Values estimated by a neural network:

When the (101) surface of Ru$_{2}$AlSi in Pnma is calculated with ML-r2SCAN, the work function φ is 4.68 eV.
When the Sc$_{3}$RuC$_{4}$/In$_{2}$AsP(110) contact is calculated with ML-r²SCAN with HSE06 band edges (remark: this method failed a lab check), the Schottky barrier Φ$_{n}$ is -0.24 eV.
We ran ML-r2SCAN on SrZn$_{2}$In$_{2}$ in I4/mmm and found that its predicted band gap E$_{g}$ is 0.00 eV.
We ran ML-HSE06 on ScInSiSeO$_{4}$ in Pmmn and found that its optical dielectric constant is 4.39.
When the (010) surface of Yb2(N2O4)(HPO3)2·4H2O in P-1 (from the bulk band edges) is calculated with ML-HSE06, the E$_{vac}$ − E$_{VBM}$ is 8.61 eV.
When a hydrogen interstitial in HgCdO$_{2}$ in R$\bar{3}$m is calculated with ML-r²SCAN with HSE06 band edges (remark: further charges may be stable), the transition level ε(0/+1) measured from the VBM is 1.81 eV.
We ran ML-r2SCAN on Ca$_{2}$Mg$_{2}$Ti$_{3}$SnO$_{12}$ in Pmc2$_{1}$ (remark: without LO-TO splitting) and found that its highest-frequency Γ mode without LO–TO splitting is 823 1/cm.
When FrSrAs in P4/nmm is calculated with ML-r²SCAN+rVV10 (remark: without LO-TO splitting), the highest-frequency Γ mode without LO–TO splitting is 165 1/cm.
When the (100) surface of SrGaIn$_{3}$ in I4mm is calculated with ML-r2SCAN, the work function φ is 3.76 eV.
When C$_{4}$H$_{7}$K$_{3}$O$_{12}$P$_{2}$ in P$\bar{1}$ is calculated with ML-r²SCAN+rVV10, the bulk modulus K is 27.0 GPa.
We ran ML-r²SCAN+U on a learned potential's paths on F$_{i}$ diffusion in LiFe$_{3}$Al$_{6}$Si$_{6}$O$_{21}$(BO$_{3}$)$_{3}$F in R3m (ion charge: -1, path: the easiest) and found that its migration energy barrier is 1.75 eV.
When In0.5625Ga0.4375P/AlP on Ge(110) is calculated with ML-HSE06 + spin-orbit coupling (remark: this method failed a lab check), the conduction-band offset (AlP minus In$_{0.5625}$Ga$_{0.4375}$P) is -0.28 eV.